Values estimated by a neural network for possibly hypothetical materials (not first-principles results)

With ML-r²SCAN+rVV10 with HSE06 band edges, we obtain for monolayer GeSe on ZrC(100) (remark: this method failed a lab check) an electron barrier of 1.08 eV. With ML-r²SCAN+rVV10, we obtain for the (110) cubic Re3Te3Zr4 surface (space group Im-3m) a work function of 3.75 eV. Calculations on glassy La-Zr-Sr-Al-O (cation ratio La:Zr:Sr:Al = 53:24:20:3) with ML-r²SCAN+rVV10 (remark: a learned potential made the glass) yield a Young's modulus of 81 GPa. With an ML model of a dielectric-dependent hybrid + SOC, we obtain for β-Al1.5In0.5O3/β-Al0.75In0.25GaO3 on β-Al1.5Ga0.5O3(−201) (remark: this method failed a lab check) a hole barrier from the first layer into the second of -0.07 eV.